{"formula": "GeNi3", "sg": "Pm-3m", "xc": "ML-r2SCAN", "volume [Å³ per atom]": 11}
{"formula": "CdHf4S8", "sg": "Pmma", "xc": "ML-r²SCAN+rVV10", "volume [Å³ per atom]": 22}